Task: estimate the ML-r2SCAN+rVV10 with HSE06 band edges result for Te on Mg's site in CdMgTe2 (I-42d) (in the growth that favours it most) (remark: further charges may be stable).
Answer: formation energy with Fermi level in mid gap 1.59 eV

Q: What does ML-r2SCAN+rVV10 with HSE06 band edges give for a missing Cd atom (v_Cd) in Cd2HgTe3 (F-43m, no. 216) (under the most favorable growth conditions for the defect) (remark: further charges may be stable)?
A: The formation energy with Fermi level in mid gap is 1.09 eV.

Q: What does an ML model of the study of a defect (r2SCAN+rVV10, against HSE06's band edges, with one trapped carrier's self-interaction removed) give for Zn at the In position (Zn_In) in Ra4In2Te2Se5 (P4/mbm, no. 127) (remark: further charges may be stable)?
A: The defect's formation energy in mid-gap, under the growth that favours it is -0.06 eV.

Task: estimate the ML model of the study of a defect (r2SCAN, against HSE06's band edges) result for a H interstitial defect (H_i) in CaNb2O6 (Pm-3, no. 200) (remark: further charges may be stable).
Answer: defect's formation energy in mid-gap, under the growth that favours it -0.63 eV